Values estimated by a neural network for materials that may not exist (not calculations).

Sn6Cu4MgCaO16 [P2_1/m], at 300 K
functional: ML-DFT (r2SCAN)
lattice contribution to thermal conductivity in the isotopically pure limit: 3.4 W/(m·K)

Cs4Te3Cl3 [P2_1/m]
functional: ML-DFT (r2SCAN)
r2SCAN-calculated ε_inf: 3.90

SiGe(100) covered by La3S4
functional: ML-r²SCAN with HSE06 band edges
remark: this method failed a lab check
φ_Bn: 0.37 eV

NbCo3Ni2 [C2/m]
functional: ML-DFT (r2SCAN)
ω_p: 3.01 eV

a-Si0.31S0.69
functional: ML-r²SCAN with HSE06's shift
remark: a learned potential made the glass; this method failed a lab check
estimated Tauc gap: 3.49 eV

Ga2BeRe2 [P4/mbm]
functional: ML-DFT (r2SCAN)
G-modulus: 107 GPa

K(110) on C-terminated W2C(110) (ζ-Fe2N structure)
functional: ML-r²SCAN+rVV10
remark: this method failed a lab check
work of separation: 1.22 J/m2

monoclinic HfO2(10-1)/ZnTe(100)
functional: ML-r²SCAN+rVV10 with HSE06 band edges
valence band offset ΔE_v (positive if lower in the substrate): -3.30 eV

Zr3AlCsN5 [R3m], neutral point defect V_N, N-rich
functional: ML-DFT (r2SCAN)
formation enthalpy: 3.30 eV

HfTi3C4 [Pm-3m], neutral Ti vacancy, Ti-rich
functional: ML-DFT (r2SCAN)
formation enthalpy: 7.74 eV

Ca2AsPO7 [Cm]
functional: ML-DD-RSH-CAM with spin-orbit coupling
estimated energy gap: 8.81 eV

amorphous SiO2/HfO2 stack with an oxide layer whose cations are 50% barium and 50% tungsten
functional: ML-DFT (r2SCAN)
remark: a learned potential made the glass; this method failed a lab check; the HfO2 is largely crystalline
threshold voltage shift: -0.815 V